According to ML-DFT (r2SCAN), the (110) surface of Li2Ba2YIn3N6 in Fmmm has an E_surf of 0.86 J m-2.
At the ML-r²SCAN+rVV10 level, trigonal Hf2SiN4 in P-3m1 shows an incompressibility of 196 GPa.